crystal; symmetry; case; theory; remark; result
non-crystalline B₁₀C₁₂Fe₆₀N₁₈; -; -; ML-DFT (r2SCAN); a learned potential made the glass; density 6.66 g/cm³
amorphous La34Zr29Mg21B16 oxynitride with 33% N; -; -; ML-r²SCAN+rVV10; a learned potential made the glass; formation energy -2.71 eV/atom
non-crystalline Al₀.₇₅Ti₀.₁₆Ta₀.₀₉O₁.₆₇; -; -; ML-r²SCAN with HSE06's shift; "a learned potential made the glass; this method failed a lab check"; predicted Tauc gap 4.39 eV
C₂₁H₁₆FGd; P-1; -; ML-r²SCAN+rVV10; -; hole mass 9.7 m_e
CsGa₃Bi₁₀Sb₁₃; P4₂/m; Ga and Bi on each other's sites, charge: 0; ML-r²SCAN+rVV10; -; energy to exchange two nearby atoms 0.47 eV
NaBa₆Nb(AlO₃)₆; R-3; -; ML-r²SCAN+rVV10; -; shear modulus 43.0 GPa
Mg2TiSe4; Pnma; V on Ti's site, in the growth that favours it most; ML-r²SCAN with HSE06 band edges; further charges may be stable; formation energy with Fermi level in mid gap 0.37 eV
non-crystalline Si₀.₅₇Mg₀.₃₁La₀.₁₂OxNy (N/(N+O) = 0.62); -; -; ML-r²SCAN with HSE06's shift; "a learned potential made the glass; this method failed a lab check"; predicted Tauc gap 4.56 eV
Ca₃LaAs₃; P2₁3; lanthanum vacancy (V_La) diffusion, path: the easiest; ML-r²SCAN on a learned potential's paths; -; migration barrier 1.73 eV
tetragonal ZrO₂ (101)/CeO₂ (111) heterojunction; -; -; ML-r²SCAN+rVV10 with HSE06 band edges; -; valence offset (film less substrate) -0.17 eV
MnTeS₄; C2/m; (110) facet; ML-RPBE; -; adsorption energy of H by RPBE 0.04 eV
Zr2PdAs; P21/m; -; ML-r²SCAN+rVV10; -; bulk modulus 149 GPa
BPS₄; I222; silicon at the boron position (Si_B), at the allowed chemical potentials that minimize its formation energy; ML-r²SCAN+rVV10 with HSE06 band edges; further charges may be stable; formation energy with Fermi level in mid gap 1.15 eV
Y₆BeSiN₂; Pmm2; (001) facet; ML-DFT (r2SCAN); -; work function 2.82 eV
Sr₂MgN₂; I4/mmm; strontium-on-magnesium antisite (Sr_Mg); ML-r²SCAN with HSE06 band edges; further charges may be stable; transition level above valence band (+1/0) 0.34 eV
H18C29Br5N7; Pmma; -; ML-r²SCAN+rVV10; -; hole mass 1.95 m_e
Sr4SnTe5; P-3m1; (0001) surface, from the bulk band edges; ML-r²SCAN+rVV10; -; ionization energy 4.86 eV
Tl₃NbS₄; I-43m; -; ML-r²SCAN and r²SCAN+rVV10; -; static dielectric constant 18.5
GeSe; Pnma; boron at the germanium position (B_Ge), at the allowed chemical potentials that minimize its formation energy; ML-r²SCAN+rVV10 with HSE06 band edges; further charges may be stable; formation energy with Fermi level in mid gap 1.95 eV
ScCuAl₂; P2₁/m; -; ML-DFT (r2SCAN); -; phonon-limited resistivity at 300 K 20.3 μΩ cm
C2H8N2S2Zn2; Pbca; -; ML-r²SCAN+rVV10; -; formation energy -0.36 eV/atom
K2Sr3La3Ag3Te9Se; P-1; -; ML-r²SCAN+rVV10; -; hole mass 0.69 m_e
CuCo₄GaS₈; F-43m; (210) facet; ML-DFT (r2SCAN); -; ionization energy 5.31 eV
CaCd₂TeO₆; P2₁/c; cadmium vacancy (V_Cd); ML-hybrid DFT (HSE06); further charges may be stable; transition level above valence band (+1/0) 0.94 eV